Surrogate-model predictions

compound; method; remark; work of separation [J m⁻²]
CoSn2(100)/AlSb(110) interface; ML-estimated r²SCAN+rVV10; this method failed a lab check: work of separation; 0.9
Fm-3m NbN(100) on I4/mmm SrGa4(112); ML-estimated r²SCAN+rVV10; -; 1.4
scheelite-structured LiYF4(112)/Sn(100) interface; ML-estimated r²SCAN+rVV10; this method failed a lab check: a work of adhesion's change between two substrates; 0.3
I-42d SiO2(001) on Fm-3m HoN(100); ML-estimated r²SCAN+rVV10; -; 2.8
Si-terminated X1 oxyorthosilicate-structured La2SiO5(010)/Pt3Sn(111) interface; ML-estimated r²SCAN+rVV10; this method failed a lab check: a work of adhesion's change between two substrates; 0.9
AuSn4(001)/α-W(111) interface; ML-estimated r²SCAN+rVV10; -; 3.1
I4/mcm Nb5Ge3(101) on I4/m Ti5Te4(100); ML-estimated r²SCAN+rVV10; -; 1.6
Ru4Si3(001)/RbAlF4(100) interface; ML-estimated r²SCAN+rVV10; this method failed a lab check: work of separation; 0.6
Pnma BaBr2(001) on P-3m1 BaMg2Sb2(0001); ML-estimated r²SCAN+rVV10; -; 0.7
SrSn(001)/Zr5Te4(110) interface; ML-estimated r²SCAN+rVV10; -; 0.8
Ag2BaSnS4(100)/SrCuAs(0001) interface; ML-estimated r²SCAN+rVV10; -; 1.1
Fm-3m HfC(100) on R-3m PdCoO2(01-12); ML-estimated r²SCAN+rVV10; -; 1.6
Pnma CaTiO3(010) on P4/nmm BiOBr(001); ML-estimated r²SCAN+rVV10; -; 0.5
TiAlN2(001) [rock salt (100)]/Sr3Sn2O7(100) interface; ML-estimated r²SCAN+rVV10; this method failed a lab check: work of separation; 1.9
VIr3(100)/cubic TaN(100) interface; ML-estimated r²SCAN+rVV10; -; 4.4
Cu3Ge(001)/TaGe2(10-10) interface; ML-estimated r²SCAN+rVV10; -; 2.4
AuSn(10-10)/Bi2Se3(0001) interface; ML-estimated r²SCAN+rVV10; this method failed a lab check: work of separation; 0.4
GaSb(100)/CaSe(100) interface; ML-estimated r²SCAN+rVV10; -; 0.7
molybdenum disilicide-structured MoSi2(001)/Ni(001) interface; ML-estimated r²SCAN+rVV10; this method has passed no lab check, and failed one on pairs that react; 4.9
P6222 TaGe2(0001) on I4/mcm KInTe2(100); ML-estimated r²SCAN+rVV10; this method failed a lab check: work of separation; 1.1
Im-3m V(110) on P4/nmm NdOCl(001); ML-estimated r²SCAN+rVV10; this method failed a lab check: work of separation; 0.9
AgInO2(01-12)/KPrTe2(10-14) interface; ML-estimated r²SCAN+rVV10; -; 0.8
V3B2(201)/CsCl(110) interface; ML-estimated r²SCAN+rVV10; this method failed a lab check: work of separation; 0.7
In6WO12(12-3-1)/Ar(111) interface; ML-estimated r²SCAN+rVV10; -; 0.2
SrHg(110)/RbHoS2(0001) interface; ML-estimated r²SCAN+rVV10; this method failed a lab check: work of separation; 0.3
ZnAl2Se4(100)/CaGeN2(001) interface; ML-estimated r²SCAN+rVV10; -; 1.5
Cs2HgO2(101)/hexagonal BN(0001) interface; ML-estimated r²SCAN+rVV10; -; 0.2
Ta(110)/NbAu2(10-11) interface; ML-estimated r²SCAN+rVV10; -; 4.7
Pnma NiSi(001) on Fm-3m KBr(100); ML-estimated r²SCAN+rVV10; this method failed a lab check: work of separation; 0.4
Fd-3m HfW2(100) on Pnma SrCaSn(001); ML-estimated r²SCAN+rVV10; this method failed a lab check: work of separation; 2.2
MnP-structured NiGe(210)/Y(0001) interface; ML-estimated r²SCAN+rVV10; this method has passed no lab check, and failed one on pairs that react; 3.1
HfRu(110)/TaIr3(110) interface; ML-estimated r²SCAN+rVV10; -; 5.2